Compound & Symmetry & Case & Method & Remark & Result \\
\hline
Cu2SiO4 & P2/c & interstitial Cu, in the growth that favours it most & ML-r2SCAN with HSE06 band edges & further charges may be stable & formation energy with Fermi level in mid gap 1.75 eV \\
Zn2FeAlO5 & R3m & - & ML-DFT-HSE06 & - & predicted band gap 3.28 eV \\
Al$_2$Ti$_2$N (01-18) & R-3m & - & ML-DFT-r2SCAN & - & surface energy 1.46 J/m2 \\
MgB$_2$SiN$_4$ & I-42m & P$_{\mathrm{Si}}$ & ML-DFT-HSE06 & further charges may be stable & transition level above valence band (+1/0) 4.42 eV \\
trilithium tantalate & C2/c & Ga$_{\mathrm{Ta}}$ & ML-r2SCAN with HSE06 band edges & further charges may be stable & transition level above valence band (0/-1) 1.55 eV \\
PuK$_2$O$_3$ & C2/m & - & ML-DFT-r2SCAN & - & hole mass 11.5 m_e \\
Ni$_3$AlMgLiO$_{12}$ & P-1 & - & ML-DFT-r2SCAN & - & mean lattice thermal conductivity with one isotope of each element at 300 K by the Boltzmann equation in r2SCAN 9.4 W/(m K) \\
CoCa$_2$O$_4$ & Fddd & at 300 K & ML-DFT-r2SCAN & - & isotopically pure lattice thermal conductivity 5.6 W/(m K) \\
Cr20InFe4Si7 & P21/m & - & ML-DFT-r2SCAN & - & formation energy -0.09 eV/atom \\
Bi & R-3m & dilute Ge solute & ML-r2SCAN+rVV10 & - & heat of solution from its element 0.67 eV \\
SiO$_2$/HfO$_2$ (amorphous, oxide dipole layer with Li/B = 75/25) & - & - & ML-DFT-r2SCAN & a learned potential made the glass; this method failed a lab check; the HfO2 is largely crystalline & threshold shift -0.806 V \\
ordered W$_{1.5}$Mo$_{1.5}$Te$_4$ & P-4m2 & - & ML-DFT-r2SCAN & - & formation energy -0.11 eV/atom \\